Calculated results with some random noise added

| formula | system | functional | remark | transition level above valence band (+6/+4) [eV] |
|---|---|---|---|---|
| baddeleyite-type HfO2 | nearest-neighbor pair of sulfur replacing an oxygen atom and a S_O substitution | approximate HSE06 | S_O–S_O(+6) may not be converged; the host may rearrange around S_O–S_O(+6); a level of S_O–S_O may be missing | 1.1 |